Machine-learning estimates, not calculations

1. cubic HfB12(111) on orthorhombic Cu3Al(100): surrogate r2SCAN+rVV10 W_sep 4.11 J m-2
2. cubic PbSe(100) on orthorhombic Te2SO7(010): surrogate r2SCAN+rVV10 W_sep 0.18 J m-2
3. Fm-3m NdS(100) on P-6m2 TaN(11-20): surrogate r2SCAN+rVV10 W_sep 2.08 J m-2
4. hexagonal Lu(10-11) on monoclinic TaSe3(10-1): surrogate r2SCAN+rVV10 W_sep 3.04 J m-2
5. P42/mnm Ti2N(210) on Pnma CuSbS2(001): surrogate r2SCAN+rVV10 (remark: this method failed a lab check: work of separation) W_sep 3.46 J m-2
6. orthorhombic Hf3AlN(001) on cubic LaH2(110): surrogate r2SCAN+rVV10 W_sep 1.9 J m-2
7. cubic TiW(110) [bcc (110)] on cubic Cu(100): surrogate r2SCAN+rVV10 W_sep 4.23 J m-2
8. P-4m2 InGaSb2(112) [zincblende (110)] on Pca21 HfO2(110): surrogate r2SCAN+rVV10 W_sep 0.54 J m-2
9. orthorhombic Pd3S(001) on orthorhombic TiB(210): surrogate r2SCAN+rVV10 W_sep 3.57 J m-2
10. P63/mmc Sr(0001) on P63/mmc Pt2Si3(0001): surrogate r2SCAN+rVV10 W_sep 2.24 J m-2
11. tetragonal Ta3B2(100) on orthorhombic Ti2Se(110): surrogate r2SCAN+rVV10 W_sep 4.91 J m-2
12. Pnma CaTiO3(001) on F-43m ZnS(110): surrogate r2SCAN+rVV10 W_sep 1.03 J m-2
13. orthorhombic RuP2(101) on orthorhombic LaOS(201): surrogate r2SCAN+rVV10 W_sep 1.22 J m-2
14. cubic BaSnO3(100) on orthorhombic PbCl2(100): surrogate r2SCAN+rVV10 W_sep 0.59 J m-2
15. cubic Mo3Ge(110) on cubic LaMg2(110): surrogate r2SCAN+rVV10 W_sep 3.08 J m-2
16. orthorhombic PtGe(011) on hexagonal PdTe(10-10): surrogate r2SCAN+rVV10 W_sep 1.47 J m-2
17. cubic Pd(110) on orthorhombic ScGe(001): surrogate r2SCAN+rVV10 W_sep 3.83 J m-2
18. tetragonal FePt(001) on tetragonal CuInTe2(001): surrogate r2SCAN+rVV10 (remark: this method failed a lab check: work of separation) W_sep 2.15 J m-2
19. cubic TiC(100) on monoclinic Co2Al9(001): surrogate r2SCAN+rVV10 W_sep 2.89 J m-2
20. trigonal Sb2Te(0001) on orthorhombic SrSn(010): surrogate r2SCAN+rVV10 W_sep 0.75 J m-2
21. Fm-3m Co2FeSi(110) on Fd-3m Lu2Ti2O7(110): surrogate r2SCAN+rVV10 (remark: this method failed a lab check: work of separation) W_sep 1.37 J m-2
22. tetragonal Cr5B3(001) on cubic AlAs(100): surrogate r2SCAN+rVV10 (remark: this method failed a lab check: work of separation) W_sep 4.08 J m-2
23. P63/mmc NiSb(10-11) on Pnma CaSc2O4(100): surrogate r2SCAN+rVV10 (remark: this method failed a lab check: work of separation) W_sep 1.11 J m-2
24. orthorhombic Zn2SnO4(001) [spinel (100)] on tetragonal Bi2O2Se(101): surrogate r2SCAN+rVV10 W_sep 1.17 J m-2